# Approximate values from a learned model for real and hypothetical materials

amorphous Ge45S33Se22 by ML-r2SCAN+rVV10 (remark: a learned potential made the glass) => material density 3.94 g/cm^3
amorphous WAlSiOxNy (W:Al:Si = 42:35:23, O:N = 64:36) by ML-r2SCAN+rVV10 (remark: a learned potential made the glass) => material density 5.58 g/cm^3
amorphous Mo71Si10Ti19 by ML-r2SCAN (remark: a learned potential made the glass) => material density 8.40 g/cm^3
amorphous Ga39Si42Sn19 by ML-r2SCAN+rVV10 (remark: a learned potential made the glass) => material density 4.89 g/cm^3
amorphous Si0.63Ge0.2Zr0.17O2 by ML-r2SCAN+rVV10 (remark: a learned potential made the glass) => material density 2.94 g/cm^3
amorphous Bi0.38Zn0.34In0.28O1.33 by ML-r2SCAN+rVV10 (remark: a learned potential made the glass) => material density 7.34 g/cm^3
amorphous Nb0.6Ge0.21Sr0.19O2.11 by ML-r2SCAN+rVV10 (remark: a learned potential made the glass) => material density 4.41 g/cm^3
amorphous Hf0.52Ta0.39Ti0.09O2.195 by ML-r2SCAN+rVV10 (remark: a learned potential made the glass) => material density 8.33 g/cm^3